ML-r²SCAN predicts that MgSi2Sn2Ru2 (space group Pca21, no. 29) has a vib. free energy (600 K) of -127 meV per atom.